Rough figures, taken from calculations and perturbed at random

HfO2 [Pca21], strontium substituting for hafnium next to tantalum at a hafnium site; approximate HSE06 (remark: some electrons of Sr_Hf–Ta_Hf(-4) may be the host's own); ε(-2/-4) above the valence band maximum: 5.87 eV
4H-SiC, V_Si-H_i pair; approximate HSE06 (remark: v_Si–H_i can rearrange into a lower defect); 0/-1 level relative to the VBM: 1.23 eV